Surrogate-model predictions for possibly hypothetical materials (not calculations):

We ran ML-r2SCAN+rVV10 on In(101) on Ti-ended TiB2(0001) (aluminium diboride structure) (remark: this method failed a lab check) and found that its ideal work of separation (W_sep) is 3.25 J/m2.